Estimates, from a fitted model

# ML-estimated lattice parameter a [ångströms]; ML-estimated bulk modulus K [GPa]; ML-estimated total thermal conductivity [W/(m K)]
CsFGd6I12 (No. 148): 11.36, 18.8, 0.58
KO9W3 (No. 193): 7.98, 116, 5.1
Ge2Ni6Y3 (No. 229): 8.19, 115, 7.7
AgSSeTb (No. 225): 5.280, 61, 0.84
Sm5Si2.4Ge0.6O13 (No. 176): 9.38, 135, 2.17
I-43d Ca3.9La0.1Bi3: 10.59, 41.6, 0.77
CoNiO4Si (No. 227): 8.44, 203, 5.5
P-6m2 Ta0.5Nb0.5N0.927: 2.985, 351, 48.2
Al3BCe (No. 221): 4.432, 97, 22.5
K3Si5Yb2 (No. 128): 7.94, 32.2, 1.71
R-3m Ce0.57Ho0.43: 4.431, 27.3, 7.4
I41/a In2Se9Cl6: 9.72, 16.0, 0.86
P6Re4Se3 (No. 216): 7.90, 144, 9.4
GaSnTe2 (No. 225): 6.89, 37.4, 7.4
Sr2Ti0.02MnSi1.98O7 (No. 113): 8.41, 98, 2.02
Hf3Si7 (No. 229): 4.865, 138, 21.0
P63mc Rh7Si3: 6.38, 230, 9.9
Ia-3d Na3Rb3Ti2F12: 9.46, 39.3, 1.24
P63/mmc YbAs2Pt9: 5.428, 211, 7.6
Al1.43Cu0.57Se1.9 (No. 122): 5.913, 68, 2.34
Na3PS3Te (No. 114): 7.41, 23.4, 0.88
CuGa2NaS4 (No. 122): 5.802, 64, 2.29
Cu6LiSi6 (No. 191): 6.305, 114, 45.1
P42/mnm CaLa2Al2O7: 4.376, 164, 3.53
P-31m TlRbS2: 8.16, 22.5, 0.94
Ba2Ge2Sn (No. 127): 8.87, 36.7, 6.5
Im-3m W0.98Ni0.0094Ge0.0006Fe0.01: 3.605, 314, 67
I-4m2 ZnRu2O4: 8.13, 191, 7.8
AgBiGd (No. 216): 5.798, 62, 1.32
CdF6Si (No. 148): 5.292, 19.1, 3.20
CdGaHo4 (No. 216): 9.71, 58, 3.01
Ag2BaS4Si (No. 121): 6.73, 51, 0.59